{"formula": "amorphous Ta0.8Al0.2O2.3 on InSb", "xc": "ML-r2SCAN with hybrid band edges", "remark": "a learned potential made the glass; this method failed a lab check", "barrier height for electrons going from InSb to Ta0.8Al0.2O2.3 [eV]": 2.52}
{"formula": "tetragonal LiAg6Rh2", "sg": "P42/mnm, no. 136", "xc": "ML-DFT (r2SCAN)", "estimated energy band gap [eV]": 0.00}
{"formula": "orthorhombic Rb2PdCl3F", "sg": "Pnma, no. 62", "case": "Ta_Pd defect", "xc": "ML-r2SCAN+rVV10 with HSE06 band edges", "remark": "further charges may be stable", "charge-state transition level (-1/0) referenced to the VBM [eV]": 3.23}
{"formula": "largely disordered Sc3Al gate electrode on a-HfO2, with 4.5 O/nm² at the interface", "xc": "ML-DFT (r2SCAN)", "remark": "a learned potential made the glass; this method failed a lab check", "eWF [eV]": 3.43}